Estimated by a model fitted to DFT

Within ML-predicted r2SCAN+rVV10, the trigonal La$_{2}$O$_{3}$(0001)/Ga$_{2}$AsP(100) [zincblende (110)] interface is found to have a work of separation W$_{sep}$ of 0.86 J/m².

Within ML-predicted r2SCAN+rVV10, the ZrRh$_{3}$(100)/ScPt$_{3}$(100) interface is found to have a work of separation W$_{sep}$ of 5.6 J/m².

the CuAl(001)/PrSF(001) interface was studied in ML-predicted r2SCAN+rVV10 (remark: this method failed a lab check: work of separation), where its work of separation W$_{sep}$ equals 1.29 J/m².

Within ML-predicted r2SCAN+rVV10, I41/amd WB(001) on P4/nmm LaSF(001) (remark: this method failed a lab check: work of separation) is found to have a work of separation W$_{sep}$ of 0.98 J/m².

Within ML-predicted r2SCAN+rVV10, the CoSn(10$\bar{1}$0)/InGaP$_{2}$(001) [zincblende (100)] interface (remark: this method failed a lab check: work of separation) is found to have a work of separation W$_{sep}$ of 1.82 J/m².

the MoP(0001)/TaN(10$\bar{1}$1) (P$\bar{6}$m2) interface was studied in ML-predicted r2SCAN+rVV10, where its work of separation W$_{sep}$ equals 5.24 J/m².

Within ML-predicted r2SCAN+rVV10, the TiRu(110)/Rb$_{2}$PbCl$_{6}$(110) interface (remark: this method failed a lab check: work of separation) is found to have a work of separation W$_{sep}$ of 2.14 J/m².

Within ML-predicted r2SCAN+rVV10, the CuTe(001)/Ta$_{2}$N(10$\bar{1}$0) interface is found to have a work of separation W$_{sep}$ of 1.66 J/m².

F-43m NiMnSb(110) on Pm-3m CsPbCl3(110) was studied in ML-predicted r2SCAN+rVV10 (remark: this method failed a lab check: work of separation), where its work of separation W$_{sep}$ equals 0.89 J/m².

Within ML-predicted r2SCAN+rVV10, P42/mnm TiO2(110) on P3121 BaZnO2(10-10) is found to have a work of separation W$_{sep}$ of 2.02 J/m².

Within ML-predicted r2SCAN+rVV10, the Bi$_{3}$Se$_{4}$(0001)/Zr$_{5}$Te$_{4}$(110) interface is found to have a work of separation W$_{sep}$ of 0.79 J/m².

Pa-3 MgSe2(100) on Fm-3m KH(100) was studied in ML-predicted r2SCAN+rVV10, where its work of separation W$_{sep}$ equals 0.35 J/m².